Crystal & Symmetry & Theory & Remark & log-log slope of magnetic moment versus volume \\
\hline
CaTm$_2$ZrNi$_3$P$_2$Rh & Cmcm & ML-r²SCAN & 4f moments left out & 2.90 \\
Ti$_2$Ga$_2$Mn & I4/mmm & ML-r²SCAN & - & 2.04 \\